These calculated values have been blurred a little, so none is exact.

With exchange and correlation described by approximate r2SCAN with HSE06 band edges, the electron barrier for Ba on AlAs(110) (remark: this method failed a lab check: a barrier's change between two contacts on one III–V crystal; this method failed a lab check: a barrier's change between two nitrides or other such compounds on Si or Ge) is 0.44 eV.
Approximate r2SCAN with hybrid band edges predicts the electron barrier for the a-Hf0.9Si0.1O1.45N0.36–1L WS2 interface (remark: a learned potential made the glass; this method failed its lab check) to be 1.58 eV.
The value we adopt for the approximate r2SCAN+rVV10 with HSE06 band edges electron barrier of the CuTe(001) (Pmmn)/PbTiO3(100) (P4mm) contact (remark: this method failed a lab check: a barrier's change between two metals on one substrate) is 2.14 eV.
We consider SiGe(100) contacted by Zr2Ag (remark: this method failed its lab check), for which the approximate r2SCAN with HSE06 band edges electron barrier is 0.91 eV.
Going by approximate r2SCAN with hybrid band edges, the electron barrier for amorphous Ta0.6Zn0.4O1.63N0.18 on Ge (remark: a learned potential made the glass; this method failed its lab check) should be about 1.78 eV.
The electron barrier for O-terminated diamond(100) contacted by VB (remark: this method failed its lab check), according to approximate r2SCAN with HSE06 band edges, is 2.99 eV.
Turning to the interface between Be(0001) and K-terminated KMgF3(001), the approximate r2SCAN+rVV10 with HSE06 band edges electron barrier amounts to about 6.17 eV.
Applied to AlGaN2(10-10) contacted by FeNi3 (remark: this method failed its lab check), approximate r2SCAN with HSE06 band edges gives the electron barrier as 2.4 eV.
For the electron barrier of H-terminated diamond(111) contacted by Ti2AlN (remark: this method failed its lab check), approximate r2SCAN with HSE06 band edges yields about 4.53 eV.
When Pm-3m HoTl(110) on I-4 ZnAl2Se4(100) (remark: this method failed a lab check: a barrier's change between two metals on one substrate; 4f levels left out) is treated with approximate r2SCAN+rVV10 with HSE06 band edges, the electron barrier is about 1.21 eV.
Approximate r2SCAN with hybrid band edges electron barrier for the a-Er2Hf2O7–GaN interface (remark: a learned potential made the glass; this method failed a lab check: barrier for electrons; 4f levels left out): about 1.8 eV.
When the Mo2C(010) (Pbcn)/CaGe2O5(010) (P-1) contact (remark: this method failed a lab check: a barrier's change between two metals on one substrate) is treated with approximate r2SCAN+rVV10 with HSE06 band edges, the electron barrier is about 1.40 eV.
